Machine-learning estimates, not calculations

crystal  symmetry  case  method  remark  result
polar orthorhombic HfO2  Pca21  As on Hf's site next to F on O's site  estimated HSE06  -  binding energy with the Fermi level at the host's own trapped hole's level 0.16 eV
zinc-blende InP  -  C on P's site next to Na on In's site  surrogate HSE06  -  binding energy of the complex formed via C_P(-1) + Na_In(-1) → C_P–Na_In(-2) 0.03 eV
wurtzite GaN  P63mc  Ag on Ga's site next to Hf on Ga's site  surrogate HSE06  -  neutral binding energy 2.94 eV
crystalline InGaZnO4, with Ga and Zn ordered in rows  -  Be on Ga's site next to interstitial F  surrogate HSE06  shallow levels aren't counted  transition level above valence band (+1/0) 0.51 eV
bixbyite In2O3  -  extra C atom between lattice sites as a nearest neighbour of the O interstitial  ML-predicted HSE06  shallow levels aren't counted  location of ε(+2/0) above the valence band edge 2.41 eV
sphalerite ZnSe  -  V_Zn defect in the first coordination shell of the Al_Zn substitutional defect  surrogate HSE06  -  binding energy in the neutral charge state 2.39 eV
fluorite CeO2  -  Be-on-Ce substitution with a single Y atom replacing Ce as its nearest neighbour  ML-HSE06  -  binding energy for all-neutral constituents 0.95 eV
wurtzite AlN  P63mc  La atom occupying an Al site beside an As_N substitution  ML-estimated HSE06  shallow levels aren't counted  location of ε(+3/+2) above the valence band edge 0.69 eV
wurtzite ZnO  -  Li on Zn's site next to Se on O's site  estimated HSE06  -  complex binding energy for total charge -1 0.12 eV
Ge-I  -  nearest-neighbour configuration of B substituting for Ge and substitutional Zn on the Ge site  surrogate HSE06  -  binding energy of the -3 complex -0.6 eV
Hf0.5Zr0.5O2 in hafnia's polar orthorhombic form, with Hf and Zr in alternate (001) planes  -  Ca on Hf's site next to interstitial O  ML-HSE06  -  binding energy (positive if they attract) (Ca_Hf(-2) + O_i(0) → Ca_Hf–O_i(-2)) 0.49 eV
Si2N2O  Cmc21  O on N's site next to Sc on Si's site  ML-estimated HSE06  -  binding energy (positive if they attract) (O_N(-1) + Sc_Si(-1) → O_N–Sc_Si(-2)) 0.11 eV